ML estimates

formula & theory & γ$_{int}$ [J/m2] \\
\hline
In$_{2}$AsP (001) contacted by ScP & ML-DFT (r2SCAN) & 0.7 \\
ErPt2 on β-Ga2O3(001) & ML-DFT (r2SCAN) & -1.0 \\
GaSb (100) contacted by YPb$_{3}$ & ML-DFT (r2SCAN) & 0.0 \\
ZnTe (110) contacted by NbZn$_{3}$ & ML-DFT (r2SCAN) & 1.1 \\
Pd3P on InAs(110) & ML-DFT (r2SCAN) & 0.5 \\
AlGaAs$_{2}$ (110) contacted by NbRh & ML-DFT (r2SCAN) & 0.6 \\
LaIr2 on β-Ga2O3(-201) & ML-DFT (r2SCAN) & -1.3 \\
BAs (001) contacted by CuAl & ML-DFT (r2SCAN) & 1.1 \\
Cd$_{2}$SeTe (001) contacted by MoSi$_{2}$ & ML-DFT (r2SCAN) & 1.9 \\
3C-SiC (100) contacted by RuO$_{2}$ & ML-DFT (r2SCAN) & -3.2 \\
Y5Sn3 on GaN(10-10) & ML-DFT (r2SCAN) & 0.0 \\
β-Ga$_{2}$O$_{3}$ (-201) contacted by La$_{3}$Sn$_{7}$ & ML-DFT (r2SCAN) & -1.7 \\
H-terminated diamond (110) contacted by Mg & ML-DFT (r2SCAN) & -0.2 \\
Au2Ga on ZnS(110) & ML-DFT (r2SCAN) & 0.6 \\
InGaP$_{2}$ (001) contacted by Ni$_{4}$B$_{3}$ & ML-DFT (r2SCAN) & 1.0 \\
Ga$_{2}$AsSb (110) contacted by RhPb & ML-DFT (r2SCAN) & 0.3 \\
AlSb (110) contacted by PdGe & ML-DFT (r2SCAN) & 0.4 \\
Ga$_{2}$AsP (001) contacted by ScPd$_{3}$ & ML-DFT (r2SCAN) & 0.4 \\
Zn on AlGaN2(000-1) & ML-DFT (r2SCAN) & 1.4 \\
AlGaAs$_{2}$ (110) contacted by ScNi$_{2}$Ga & ML-DFT (r2SCAN) & 0.2 \\
AlGaSb$_{2}$ (001) contacted by TiGe$_{2}$ & ML-DFT (r2SCAN) & 1.1 \\
Mg2Y on AlGaSb2(110) & ML-DFT (r2SCAN) & -0.6 \\
c-BN (001) contacted by TaMoN & ML-DFT (r2SCAN) & 2.2 \\
AlN (000-1) contacted by ZrGa & ML-DFT (r2SCAN) & 2.1 \\